Lu$_{2}$RaSe$_{4}$ [Pnma, orthorhombic], radium–lutetium anti-site defect pair, charge: 0 by ML-r2SCAN+rVV10 → energy to exchange two nearby atoms 2.60 eV
Hf2N2Te [I4/mmm] by ML-HSE06 → formation energy -1.59 eV/atom
melt-quenched amorphous Al-Y-O-N (cation ratio Al:Y = 73:27, N/(N+O) = 0.35) by ML-r2SCAN+rVV10 (remark: a learned potential made the glass) → formation energy -2.67 eV/atom
ω-Hf, dilute solid solution of germanium by ML-r2SCAN → heat of solution from its element -0.61 eV